Estimated by a model fitted to DFT

wurtzite AlN (P63mc), Li on Al's site next to interstitial O / ML-hybrid DFT (HSE06) (remark: shallow levels aren't counted) / (-1/-2) level relative to the valence band maximum: 2.23 eV
C (Fd-3m), As on C's site next to Sb on C's site / surrogate hybrid DFT (HSE06) (remark: shallow levels aren't counted) / (+1/0) level relative to the valence band maximum: 3.8 eV
rutile GeO₂ (P4₂/mnm, No. 136), complex formed by a vacancy on the O sublattice and a substitutional Zr impurity at the Ge site / ML-estimated hybrid DFT (HSE06) (remark: shallow levels aren't counted) / (+2/0) level relative to the valence band maximum: 2.63 eV
monoclinic HfO2 (P21/c), interstitial Li next to interstitial O / ML-estimated hybrid DFT (HSE06) (remark: shallow levels aren't counted) / (+1/-1) level relative to the valence band maximum: 2.12 eV
Si2N2O (Cmc21), F on O's site next to Nb on Si's site / ML-hybrid DFT (HSE06) (remark: shallow levels aren't counted) / (-1/-2) level relative to the valence band maximum: 5.29 eV
Hf1 O4 Zr1 (Pc, No. 7), complex formed by a substitutional Ta impurity at the Zr site and a substitutional Ga impurity at the Hf site, ordered alloy / surrogate hybrid DFT (HSE06) (remark: shallow levels aren't counted) / (+1/0) level relative to the valence band maximum: 0.68 eV
InGaZnO4 (P2/m), Ca on Ga's site next to Ca on Ga's site, an ordered alloy / ML-predicted hybrid DFT (HSE06) (remark: shallow levels aren't counted) / (+1/0) level relative to the valence band maximum: 0.39 eV
Si, complex formed by a Si self-interstitial and an interstitial Fe atom / ML-predicted hybrid DFT (HSE06) (remark: shallow levels aren't counted) / (0/-1) level relative to the valence band maximum: 1.1 eV
4H-SiC (P6₃mc, No. 186), complex formed by an interstitial Cu atom and a substitutional N impurity at the C site / ML-estimated hybrid DFT (HSE06) (remark: shallow levels aren't counted) / (+2/0) level relative to the valence band maximum: 1.9 eV
h-BN, complex formed by a substitutional Nb impurity at the B site and a substitutional Na impurity at the B site / ML-predicted hybrid DFT (HSE06) (remark: shallow levels aren't counted) / (-1/-2) level relative to the valence band maximum: 4.33 eV
Ga1 P1, complex formed by a substitutional Re impurity at the Ga site and a substitutional O impurity at the P site / ML-hybrid DFT (HSE06) (remark: shallow levels aren't counted) / (-1/-2) level relative to the valence band maximum: 2.15 eV
monoclinic ZrO₂, complex formed by a substitutional Ta impurity at the Zr site and a substitutional Cd impurity at the Zr site / ML-predicted hybrid DFT (HSE06) (remark: shallow levels aren't counted) / (0/-1) level relative to the valence band maximum: 0.99 eV
zinc-blende ZnS (F-43m), O on S's site next to Zr on Zn's site / surrogate hybrid DFT (HSE06) (remark: shallow levels aren't counted) / (+2/0) level relative to the valence band maximum: 2.17 eV
alpha-Al2O3 (R-3c), Nb on Al's site next to interstitial Cr / estimated hybrid DFT (HSE06) (remark: shallow levels aren't counted) / (+2/+1) level relative to the valence band maximum: 4.24 eV
rutile (TiO₂), complex formed by an interstitial H atom and a substitutional Cl impurity at the O site / surrogate hybrid DFT (HSE06) (remark: shallow levels aren't counted) / (+2/+1) level relative to the valence band maximum: 3.27 eV
cubic Sc₂O₃, complex formed by an interstitial Ni atom and a substitutional S impurity at the O site / estimated hybrid DFT (HSE06) (remark: shallow levels aren't counted) / (0/-1) level relative to the valence band maximum: 5.46 eV
zinc-blende CdTe (F-43m), C on Te's site next to a vacancy of Te / estimated hybrid DFT (HSE06) (remark: shallow levels aren't counted) / (0/-2) level relative to the valence band maximum: 1.51 eV
zinc-blende AlAs (F-43m), B on Al's site next to a vacancy of As / ML-hybrid DFT (HSE06) (remark: shallow levels aren't counted) / (0/-1) level relative to the valence band maximum: 1.51 eV
fluorite CaF₂, complex formed by a substitutional Y impurity at the Ca site and a substitutional Al impurity at the Ca site / ML-predicted hybrid DFT (HSE06) (remark: shallow levels aren't counted) / (0/-2) level relative to the valence band maximum: 9.17 eV
C-type Y₂O₃, complex formed by a substitutional Ga impurity at the O site and a substitutional Cl impurity at the O site / ML-predicted hybrid DFT (HSE06) (remark: shallow levels aren't counted) / (0/-1) level relative to the valence band maximum: 5.15 eV
monoclinic Ga₂O₃, complex formed by a substitutional Ti impurity at the Ga site and a substitutional As impurity at the O site / estimated hybrid DFT (HSE06) (remark: shallow levels aren't counted) / (0/-1) level relative to the valence band maximum: 4.12 eV
tetragonal rutile SnO₂, complex formed by an interstitial Na atom and a substitutional In impurity at the Sn site / ML-hybrid DFT (HSE06) (remark: shallow levels aren't counted) / (+1/0) level relative to the valence band maximum: 0.18 eV
beta-Si₃N₄, complex formed by a substitutional Mg impurity at the Si site and a substitutional C impurity at the N site / ML-predicted hybrid DFT (HSE06) (remark: shallow levels aren't counted) / (+1/0) level relative to the valence band maximum: 1.23 eV
Ga1 N1, complex formed by a substitutional Y impurity at the Ga site and a substitutional Nb impurity at the Ga site / surrogate hybrid DFT (HSE06) (remark: shallow levels aren't counted) / (+1/0) level relative to the valence band maximum: 2.72 eV